Estimated by a model fitted to DFT

Compound & Method & Remark & Work of separation [J/m²] \\
\hline
ThRh3(110) (Pm-3m)/MnO2(110) (P4_2/mnm) & estimated r2SCAN+rVV10 & this method failed a lab check: work of separation & 2.86 \\
W5Si3(110) (I4/mcm)/LaRu2(111) (Fd-3m) & estimated r2SCAN+rVV10 & - & 3.21 \\
Pd(111)/Si-terminated Mo5Si3(110) (W5Si3 structure) interface & estimated r2SCAN+rVV10 & this method has passed no lab check, and failed one on pairs that react & 4.2 \\
Bi4O7(100) (P-1)/InS(010) (Pnnm) & estimated r2SCAN+rVV10 & - & 0.67 \\
Os(0001)/N-terminated Ta2N(11−21) (ε-Fe2N structure) interface & estimated r2SCAN+rVV10 & this method has passed no lab check, and failed one on pairs that react & 3.6 \\
I4/mcm V5Si3(100) on I4/mcm Zr2Si(001) & estimated r2SCAN+rVV10 & - & 4.4 \\
Pm-3m YPt3(100) on P6/mmm TaB2(10-11) & estimated r2SCAN+rVV10 & - & 3.93 \\
NbN(10-11) (P-6m2)/PdCoO2(01-12) (R-3m) & estimated r2SCAN+rVV10 & - & 3.52 \\
CaZrO3(010) (Pnma)/LiOH(001) (P4/nmm) & estimated r2SCAN+rVV10 & - & 0.88 \\
P63/mmc Sr(10-10) on I41/amd Mo2N(001) & estimated r2SCAN+rVV10 & - & 1.72 \\
Nb3Te4(10-10) (P6_3/m)/PbTi3O7(100) (P2_1/m) & estimated r2SCAN+rVV10 & this method failed a lab check: work of separation & 1.42 \\
P-6m2 WC(10-11) on F-43m AlP(110) & estimated r2SCAN+rVV10 & this method failed a lab check: work of separation & 2.4 \\
Pd(110) (Fm-3m)/Fe3O4(100) (Fd-3m) & estimated r2SCAN+rVV10 & - & 2.67 \\
ScB12(111) (Fm-3m)/HfW2(111) (Fd-3m) & estimated r2SCAN+rVV10 & - & 7.84 \\
DyH2(110) (Fm-3m)/Sr2Sn(100) (Pnma) & estimated r2SCAN+rVV10 & this method failed a lab check: work of separation & 0.94 \\
ScPt3(100) (Pm-3m)/ScPd3(111) (Pm-3m) & estimated r2SCAN+rVV10 & - & 3.51 \\
TiTc(100) (Pm-3m)/W2C(111) (Pbcn) & estimated r2SCAN+rVV10 & - & 5.72 \\
Fm-3m Cu(111) on F-43m GaN(111)A & estimated r2SCAN+rVV10 & this method failed a lab check: work of separation & 2.89 \\
NbAu2(11-20) (P6/mmm)/FePd(001) (P4/mmm) & estimated r2SCAN+rVV10 & - & 4.12 \\
LaPb3(100) (Pm-3m)/Os(10-11) (P6_3/mmc) & estimated r2SCAN+rVV10 & - & 3.21 \\
P63mc AlN(11-20) on R-3 BaSnF6(10-10) & estimated r2SCAN+rVV10 & - & 1.93 \\
Fm-3m Li2Te(111) on R-3m RbTbS2(10-14) & estimated r2SCAN+rVV10 & - & 0.53 \\
BiInO3(110) (Pna2_1)/AlAs(100) (F-43m) & estimated r2SCAN+rVV10 & - & 2.36 \\
K(110)/Si2N2O(110) (sinoite structure) interface & estimated r2SCAN+rVV10 & this method failed its lab check & 1.2 \\